ML estimates for known or invented materials:

Compound & Symmetry & Functional & Remark & Result \\
\hline
VSn2/β-Ga2O3(-201) contact & - & ML-r2SCAN with HSE06 band edges & this method failed a lab check & barrier height ΦBn 0.26 eV \\
SrPd4Ag8 & #139 & ML-r²SCAN & - & intrinsic resistivity at 300 K 5.9 μΩ·cm \\